ML estimates for real and hypothetical materials (not simulated directly).

With ML-r2SCAN, we obtain for monoclinic K$_3$BiBr$_6$ (P2$_1$/c) a hole effective mass of 7.0 mₑ.
Calculations on Rb(SeI3)SeI2 (P2/c) with ML-r2SCAN yield a hole effective mass of 1.63 mₑ.
With ML-r²SCAN+U, we obtain for tetragonal BaFe$_4$Si$_4$O$_{14}$ (P4/ncc) a hole effective mass of 32.3 mₑ.
With ML-r²SCAN+U+rVV10, we obtain for Cs2WBr2Cl4 (I4/mmm) a hole effective mass of 4.6 mₑ.
With ML-r²SCAN+rVV10, we obtain for triclinic Ca$_3$GaN$_3$ (P$\bar{1}$) a hole effective mass of 2.41 mₑ.
With ML-r2SCAN, we obtain for trigonal NaLi$_2$Ge$_2$AuCl$_8$ (P31m) a hole effective mass of 2.25 mₑ.
Calculations on Tl2CeLaS4 (P2/m) with ML-r²SCAN+rVV10 yield a hole effective mass of 23.9 mₑ.
With ML-r²SCAN+rVV10, we obtain for orthorhombic barium metavanadate (Ccce) a hole effective mass of 2.77 mₑ.
With ML-r²SCAN+rVV10, we obtain for KTmZrSe4 (P21/c) a hole effective mass of 0.57 mₑ.
With ML-r²SCAN+rVV10, we obtain for orthorhombic RbSiCI$_3$N$_2$ (Cmc2$_1$) a hole effective mass of 1.91 mₑ.
With ML-r2SCAN, we obtain for monoclinic Rb$_2$TeO$_2$F$_4$ (C2/m) a hole effective mass of 7.1 mₑ.
With ML-r²SCAN+U+rVV10, we obtain for Cs2WBr2F4 (P1) a hole effective mass of 17.8 mₑ.
With ML-r2SCAN, we obtain for monoclinic Sr$_2$Bi$_2$O$_5$ (P2$_1$/c) a hole effective mass of 1.58 mₑ.
With ML-r²SCAN+U, we obtain for orthorhombic MnFeMoP$_4$O$_{16}$ (Pbcn) a hole effective mass of 7.2 mₑ.
With ML-r²SCAN+rVV10, we obtain for rhombohedral InGaSeS$_2$ (R3m) a hole effective mass of 1.12 mₑ.
Calculations on orthorhombic LaAgO$_3$ (Pbcm) with ML-r2SCAN yield a hole effective mass of 3.02 mₑ.
Calculations on orthorhombic Li$_8$P$_2$S (Immm) with ML-r2SCAN yield a hole effective mass of 0.69 mₑ.
Calculations on tetragonal Al$_2$SbTe$_4$ (P4/nnc) with ML-r²SCAN+rVV10 yield a hole effective mass of 0.83 mₑ.
Calculations on triclinic Rb$_2$Sr$_3$Fe$_2$PbO$_{11}$ (P$\bar{1}$) with ML-r²SCAN+U yield a hole effective mass of 7.0 mₑ.
Calculations on tetragonal NdScBrCl$_2$ (I$\bar{4}$2d) with ML-r²SCAN+rVV10 yield a hole effective mass of 4.9 mₑ.
With ML-r2SCAN, we obtain for triclinic Sc$_7$WB$_{24}$O$_{48}$ (P1) a hole effective mass of 37 mₑ.
With ML-r²SCAN+U, we obtain for trigonal Ba$_2$NiFe$_{10}$Pt$_2$O$_{22}$ (P$\bar{3}$m1) a hole effective mass of 3.3 mₑ.
With ML-r²SCAN+rVV10, we obtain for rhombohedral CaLaAsS (R3m) a hole effective mass of 0.89 mₑ.
Calculations on CsUNbO6 (P21/c) with ML-r2SCAN yield a hole effective mass of 5.9 mₑ.